Approximate values from a learned model:

According to ML-HSE06 + spin-orbit coupling, the Si1−xGex (x = 0.40625)/Si1−xGex (x = 0.34375) heterojunction on a (001) Si substrate (remark: this method failed a lab check) has a VBO (first layer − the second layer) of 0.06 eV.